amorphous SiO2/HfO2 stack with an oxide layer whose cations are 50% lutetium and 50% thallium by ML-r2SCAN (remark: a learned potential made the glass; this method failed a lab check; the HfO2 is largely crystalline) → threshold voltage shift ΔVth -0.74 V